Neural-network predictions for known or invented materials.

ScWC in P4/nmm by ML-DFT-r2SCAN -> Young's modulus 264 GPa
Cd2Rb3AsO6 in C2/m by ML-DFT-r2SCAN -> splitting of the top two valence bands 0.017 eV
La6MgSn in P4/mmm by ML-DFT-r2SCAN -> reflectivity (450 nm) 60.3 %
AlSiAs in Imm2 by ML-r²SCAN+rVV10 -> stiffness coefficient c66 37.7 GPa
Sn3Al2Ba3 in Cmcm by ML-DFT-r2SCAN -> reflectivity (633 nm) 47.9 %
AlCo3LaB in P6/mmm by ML-DFT-r2SCAN -> reflectance trough wavelength 500 nm
Sc3ReO in R-3m by ML-DFT-r2SCAN -> θCW 87 K
Ba4Sr3Sm8ZnO20 in P-4m2, at 300 K by ML-DFT-r2SCAN -> median heat-carrier lifetime 4.8 ps
ZrSnP2O8 in C2/m by ML-r²SCAN + spin-orbit coupling -> α (VB spin splitting) 0.0000 eV Å
C9H6IN in P2_1/c by ML-DFT-r2SCAN -> r²SCAN bandgap excluding SOC 2.66 eV
EuNa2P4O12 in I-4 by ML-r²SCAN shifted to the HSE06 gap -> refractive index nc at 589 nm 1.58
ordered K0.5Na0.5I in P4/mmm by ML-r²SCAN+rVV10 shifted to the HSE06 gap -> static refractive index n(0) 1.81
ScMg4 in I4/mmm by ML-DFT-r2SCAN -> B/G 1.91
Sr3GaN3 in P63/m, (0001) surface by ML-DFT-r2SCAN -> half the trace of the surface stress tensor (tensile positive) 1.19 N/m
CuN2 in Fm-3m by ML-DFT-r2SCAN -> longitudinal speed of sound 6.27 km s⁻¹
Li2HoYTe4 in Fddd by ML-r²SCAN+rVV10 -> B/G 1.56